Estimates for ideal, clean interfaces

surrogate r²SCAN+rVV10 predicts that zinc-blende AlSb(110) on a cubic CdSe(110) substrate has a work of separation of 1.3 J/m².
surrogate r²SCAN+rVV10 gives fcc Al(100) on a scheelite-type CaZnF$_{4}$(001) substrate (remark: this method failed a lab check: work of separation) a work of separation of 0.8 J/m².